At the ML-r2SCAN meta-GGA level, AlBeCo [Pnma] shows a plasma frequency of 3.58 eV.